Estimates, from a fitted model

For each compound: ML-estimated energy gap [eV]; ML-estimated total thermal conductivity [W/mK]
Cr11Si19: 0.42 11.0
Ia-3d Mg2.94Al2Zn0.06Si3O12: 7.51 4.21
P21/c MnTeMoO6: 2.90 1.69
C2/c AuPO4: 2.66 7.1
Cs2WO1.04Cl4.96: 1.23 0.58
K2Pr2Sb2O9: 3.91 2.44
Ag2Ge2S5: 2.62 0.68
As0.9P0.1: 0.59 3.73
Pnma TlY(TeO3)2: 3.26 1.22
Ga0.635Cu0.665Sn0.216Ge0.144S2: 1.83 1.90
Y2MgPbSe5: 1.69 1.05
Li2MnGeTe4: 1.00 1.82
K0.1Cs1.9NaLaCl6: 6.81 0.68
Y0.14La0.86H3: 2.04 3.40
GdMg4B3O10: 6.34 3.36
Sr6Si3SnB6S22: 3.16 1.19
AgNa2TaSe4: 2.32 0.84
ZnSe0.72Te0.28: 2.30 6.3
Ca0.9Zn0.1O: 6.18 5.9
WS0.43Se1.57: 1.77 28.3
KSrAsS4: 2.86 1.26
Ba0.98Sn0.02Nb2O6: 3.45 1.88
BiZnAsO: 0.66 4.02
Li5NbS0.4O4.6: 4.09 2.16